Estimates, from a fitted model

# ML-estimated elastic constant C11 [GPa]; ML-estimated mean atomic volume [Å³]; ML-estimated coefficient of thermal conductivity [W/(m K)]; ML-estimated shear modulus [GPa]
As0.25Sb0.75 = 100, 27.9, 5.7, 24
Na0.95Ag0.05Cl = 47, 22.6, 2.99, 14
Na4EuCl6 = 44, 25.1, 1.21, 13
CsZnF3 = 80, 17.15, 2.01, 23
NdCoAl = 120, 19.24, 7.0, 31
Nb0.17Mo0.83 = 420, 15.87, 118, 110
Ba3Fe2Si3O12 = 160, 14.44, 3.39, 43
AgI2Cl = 20, 32.9, 0.415, 5.5